Machine-learning estimates, not calculations

According to ML-estimated HSE06, the B_Ga-Sb_Ga complex in wurtzite GaN (remark: shallow levels aren't counted) has a +2/0 transition level relative to the CBM (downward) of 0.04 eV.

According to surrogate HSE06, the O_i defect immediately neighbouring P at a site normally held by Hf in monoclinic HfO2 (remark: shallow levels aren't counted) has a -3/-5 transition level relative to the CBM (downward) of 0.12 eV.

According to surrogate HSE06, the Al_Si-F_C complex in 4H-SiC (remark: shallow levels aren't counted) has a transition level below conduction band (+2/0) of 1.58 eV.

At the ML-predicted HSE06 level, the V_Ge-Li_i complex in α-quartz GeO2 (P3121) (remark: shallow levels aren't counted) shows an energy of the -1/-3 transition below the conduction band bottom of 1.9 eV.

At the ML-HSE06 level, O on Sb's site next to Zn on Ga's site in zinc-blende GaSb (F-43m) (remark: shallow levels aren't counted) shows a transition level below conduction band (0/-2) of 0.06 eV.

According to ML-estimated HSE06, the N interstitial and one C atom in place of a host Al atom on neighbouring sites in corundum (Al2O3) (remark: shallow levels aren't counted) has a 0/-2 thermodynamic level below the CBM of 2.91 eV.

At the ML-HSE06 level, Li at a Ge site next to a C interstitial in diamond-cubic Ge (Fd-3m) (remark: shallow levels aren't counted) shows a +1/0 transition level relative to the CBM (downward) of 0.65 eV.

At the ML-DFT-HSE06 level, the complex formed by a Cl interstitial and a vanadium interstitial in diamond cubic Si (Fd-3m) (remark: shallow levels aren't counted) shows a transition level below conduction band (+1/0) of 0.41 eV.

According to estimated HSE06, C on Si's site next to interstitial Mn in beta-Si3N4 (P63/m) (remark: shallow levels aren't counted) has a E_C − ε(+3/+2) of 5.67 eV.

According to surrogate HSE06, the Fe_In-Lu_In pair in crystalline InGaZnO4, with Ga and Zn ordered in rows (remark: shallow levels aren't counted) has a ε(+1/0) measured down from the conduction band edge of 2.59 eV.

At the estimated HSE06 level, a complex of substitutional silver on the silicon sublattice and a silicon atom occupying a hafnium site in hafnon, HfSiO4 (remark: shallow levels aren't counted) shows a 0/-1 transition level relative to the CBM (downward) of 5.78 eV.

According to ML-HSE06, a Ba_Zr substitution paired with a Cu atom at an interstitial site in monoclinic ZrO2 (remark: shallow levels aren't counted) has a depth of the +2/+1 level below the CBM of 4.07 eV.

According to ML-HSE06, a complex of Mg at a site normally held by Ga and the Fe interstitial at nearest-neighbour separation in β-Ga2O3 (remark: shallow levels aren't counted) has a transition level below conduction band (+2/+1) of 3.93 eV.

According to ML-HSE06, an interstitial O atom adjacent to the Ni interstitial in cubic diamond (C) (remark: shallow levels aren't counted) has a -1/-2 transition level relative to the CBM (downward) of 0.62 eV.

At the estimated HSE06 level, an interstitial Fe atom adjacent to a single C interstitial in bulk hexagonal BN (remark: shallow levels aren't counted) shows a +1/0 level below the conduction band minimum of 3.21 eV.

According to ML-estimated HSE06, the 1NN complex of P at a site normally held by N with C occupying one N site in wurtzite AlN (P63mc) (remark: shallow levels aren't counted) has a +1/0 transition level relative to the CBM (downward) of 3.94 eV.

At the estimated HSE06 level, Sc on La's site next to interstitial Li in hexagonal La2O3 (P-3m1) (remark: shallow levels aren't counted) shows a depth of the +1/0 level below the CBM of 0.41 eV.

At the ML-HSE06 level, Ga on Zn's site next to a vacancy of Se in zinc-blende ZnSe (remark: shallow levels aren't counted) shows a transition level below conduction band (+1/-1) of 0.36 eV.